These calculated values have been blurred a little, so none is exact

1. o-HfO2 (Pca21), C substituting for O as a nearest neighbour of the C_O substitutional defect: approximate HSE06 (remark: a level of C_O–C_O may be missing) distance of the -1/-2 level below the conduction band 1.87 eV
2. m-ZrO2, nearest-neighbor pair of a H atom at an interstitial site and Y substituting for Zr: approximate HSE06 +1/0 thermodynamic level below the CBM 4.69 eV
3. cubic BN, C occupying one B site and substitutional S on the N site on neighbouring sites: approximate HSE06 (remark: C_B–S_N can rearrange into a lower defect) +2/+1 thermodynamic level below the CBM 1.99 eV
4. α-quartz SiO2, C_O substitutional defect directly beside Hf at a site normally held by Si: approximate HSE06 (remark: C_O–Hf_Si(+3) has rearranged away from the named sites; C_O–Hf_Si(+3) may not be converged; C_O–Hf_Si(+2) may not be converged; the host may rearrange around C_O–Hf_Si(+2); the host may rearrange around C_O–Hf_Si(+3)) energy of the +3/+2 transition below the conduction band bottom 7.63 eV
5. β-Si3N4, C atom occupying a Si site next to a P_Si substitution: approximate HSE06 transition level below conduction band (0/-1) 2.2 eV